* Mg5Zn2 (100) surface [C2/c]: ML-r2SCAN specific surface energy 0.79 J/m2